{"formula": "Bi3AlSe6", "sg": "R3m", "xc": "ML-r2SCAN+rVV10 and r2SCAN", "hole-polaron mass m_pol [m0]": 0.8}
{"formula": "LuTa2FeO8", "sg": "C2/m, #12", "xc": "ML-DFT-r2SCAN", "magnetic ordering temperature in the mean-field approximation [K]": 91}